To the reader: each result here is what a machine-learned model estimates the named functional would give, not a calculation or measurement. Some random noise has been added.

Q: What is the ML-predicted r²SCAN interfacial dopant segregation energy for substitutional gallium at the Si (001) face beneath a layer of YRh2 (remark: an idealized interface)? A: -0.8 eV.
Applied to an extra nickel atom between lattice sites at the interface of Ni2Si (Co2Si type) on SiGe (110) (remark: an idealized interface), ML-predicted r²SCAN gives the best-site segregation energy as about -1.54 eV.
ML-predicted r²SCAN interfacial segregation energy (energy at the preferred interface site, taking the semiconductor interior as zero) for the YH2 (relaxed from COD 9009050)/Si (001) interface with the bismuth-on-Si substitution (remark: an idealized interface): about -0.9 eV.
Within ML-predicted r²SCAN, the segregation energy (negative when the best interface site is more stable than a site inside the semiconductor) for selenium on a host lattice site at the plane of contact between Ta2AlC and Si (001) (remark: an idealized interface) comes to about -1.9 eV.
The ML-predicted r²SCAN number for the interfacial segregation energy of one nickel atom in an interstitial position at the plane of contact between Sr5Ge3 and SiGe (001) (remark: an idealized interface) is -1.40 eV.
For a single nitrogen atom replacing Ge at the boundary between Ge (111) and a film of Ta2C (remark: an idealized interface), the dopant segregation energy (positive if the dopant prefers the semiconductor interior to every interface site) at the ML-predicted r²SCAN level of theory is -3.0 eV.
Density functional theory with ML-predicted r²SCAN puts the segregation energy (minimum dopant energy over interface sites minus its energy within the semiconductor) for interstitial sodium at an interface site in the Lu3Si5/Ge (001) stack (remark: an idealized interface) at -1.1 eV.
For a system consisting of HfGe2 (C49) on Si (110) with the Fe_i defect at the interface (remark: an idealized interface), the ML-predicted r²SCAN interfacial dopant segregation energy is about -2.3 eV.
Going by ML-predicted r²SCAN, the dopant segregation energy (positive if the dopant prefers the semiconductor interior to every interface site) for platinum at an interstitial site at the interface that Si (111) forms with Yb (remark: an idealized interface) should be -3.2 eV.
This section concerns the Se_Si substitutional defect placed at the NbPt2-on-Si (110) interface (remark: an idealized interface), whose interfacial segregation energy (energy at the preferred interface site, taking the semiconductor interior as zero) in ML-predicted r²SCAN is about -2.2 eV.
The value we adopt for the ML-predicted r²SCAN segregation energy (final minus initial energy as the dopant leaves the semiconductor interior for the best interface site) of substitutional tellurium on the Si site where RhSi (FeSi type) meets Si (001) (remark: an idealized interface) is -1.9 eV.
What does ML-predicted r²SCAN give for the minimum segregation energy (interface minus semiconductor interior, at the most favourable site) of aluminum at a site normally held by Si at the buried interface of NbNi3-covered Si (111) (remark: an idealized interface)? -1.4 eV.
Applied to one manganese atom in an interstitial position at the interface of SiGe3 (001) with an overlayer of a-Dy0.6Hf0.4O1.7 (remark: an idealized interface; a learned potential made the glass), ML-predicted r²SCAN gives the segregation energy (energy change on moving the dopant from inside the semiconductor to its most stable interface site) as -5.2 eV.
At the ML-predicted r²SCAN level, the segregation energy (best interface site versus semiconductor bulk, negative values favour pile-up) for interstitial oxygen located at the SiGe (001)/VRh3 boundary (remark: an idealized interface) is -1.2 eV.
Estimated dopant segregation energy for an extra iron atom between lattice sites at the junction of a-Nb0.9Ti0.1O2.45 and SiGe (001) (remark: an idealized interface; a learned potential made the glass) (ML-predicted r²SCAN): 0.2 eV.
